Compound; Space group; Theory; ρλ along the most favorable axis [×10⁻¹⁶ Ω m²]
rhombohedral Rh12Fe2Zn6Ta3Sc2; R-3m, #166; ML-DFT (r2SCAN); 34.0
tetragonal NiCo2Sc3; P4/mmm, #123; ML-DFT (r2SCAN); 12.4
SrCaPtMg; Amm2; ML-DFT (r2SCAN); 17.5
tetragonal Ir2Pt2Ca; I4/mmm, #139; ML-DFT (r2SCAN); 10.0
CaAgPt; Ima2; ML-DFT (r2SCAN); 17.9
monoclinic PdY2Ge6; P2/m, #10; ML-DFT (r2SCAN); 18.0
orthorhombic Mg2ScZn5; Cmc21, #36; ML-DFT (r2SCAN); 13.2
orthorhombic GaZn2Ni8; Imm2, #44; ML-DFT (r2SCAN); 9.6
orthorhombic RhScSi2; Cmcm, #63; ML-DFT (r2SCAN); 11.2
orthorhombic Ba2Y2Zn18Ge3Ir4; Amm2, #38; ML-DFT (r2SCAN); 14.9
tetragonal Ir4FeTa5; P4/mmm, #123; ML-DFT (r2SCAN); 7.2
rhombohedral Bi3InCo2; R-3m, #166; ML-r²SCAN+rVV10; 18.2
monoclinic Al2In5Sc4; P2/m, #10; ML-DFT (r2SCAN); 14.7
tetragonal Pd5Cu4Fe2MnSc10; P42/nnm, #134; ML-DFT (r2SCAN); 10.7
trigonal Al8YCa3; P3m1, #156; ML-DFT (r2SCAN); 15.0
Ba3ZrY4; R-3m; ML-DFT (r2SCAN); 30.7